Surrogate-model predictions

PaN(100) (Fm-3m)/Be(0001) (P63/mmc) / estimated r²SCAN+rVV10 / separation work: 2.2 J/m²
R-3m NaRhO2(0001) on R-3 MgPSe3(0001) / estimated r²SCAN+rVV10 / separation work: 0.6 J/m²